In place of calculations or measurements, all entries below give a machine-learned model's estimate of what the named method would yield. Some random noise has been added.

For the bulk-to-interface segregation energy for Mo at an interstitial site at the interface between Re and SiGe(001) (remark: an idealized interface), the ML-estimated r2SCAN value is about -2.7 eV.
According to ML-estimated HSE06, the neutral-pair binding energy (positive when the pair is more stable than its separate neutral parts) for SiGe containing the Cd-on-Si substitution and a single Cd atom replacing Ge as nearest neighbours equals about 1.2 eV.
Our ML-estimated r2SCAN estimate of the dopant segregation energy for C at a site normally held by Ge at the buried interface of GdSi2 (ThSi2 type)-covered Ge(111) (remark: an idealized interface) is -0.8 eV.
Our ML-estimated r2SCAN estimate of the film-substrate work of separation (including relaxation, with the impurity remaining on the surface where it is more stable) for MgO(110) (rock salt structure) covered first with N at a dose of 1.0e15 cm^-2 and then with Rh(111) (remark: not checked against measurements) is about 0.5 J/m².
At the ML-estimated r2SCAN level, the best-site segregation energy for a single H interstitial located at the Si(001)/Be5Au boundary (remark: an idealized interface) is -0.98 eV.
The entry for interstitial Zn adjacent to Re on the Ge sublattice in Ge (Fd-3m) records the ML-estimated HSE06 binding energy (drop in energy from two distant neutral defects to one neutral pair) as 2.4 eV.
[ML-estimated HSE06] The pair binding strength (energy by which the neutral pair lies below its separate neutral constituents) for Cu at an interstitial site in the first coordination shell of Ru substituting for Al in α-Al2O3 is about 2.32 eV.
System: S on the Si sublattice at the interface of Mo on Si(001) (remark: an idealized interface); functional: ML-estimated r2SCAN; interface segregation energy: -2.10 eV.
In the ML-estimated HSE06 description of an interstitial Nb atom next to a single Ca atom replacing Ti in TiO2 (I41/amd), the defect-pair binding energy (all species neutral, positive for attraction) is 4.2 eV.
The entry for germanium with a single Re atom replacing Ge sitting right next to an interstitial Li atom (remark: all defects neutral) records the ML-estimated HSE06 pairwise binding energy as about 1.2 eV.
Applied to Au occupying one W site and N on the S sublattice in adjacent positions in the monolayer WS2 lattice, ML-estimated HSE06 gives the pair binding strength (energy by which the neutral pair lies below its separate neutral constituents) as 0.9 eV.
